Surrogate-model predictions

We ran estimated HSE06 on a complex of substitutional Zr on the Hf site and an extra Co atom between lattice sites at nearest-neighbour separation in HfO2 (Pca21) (remark: shallow levels aren't counted) and found that its E(+1/0) − E_VBM is 4.34 eV.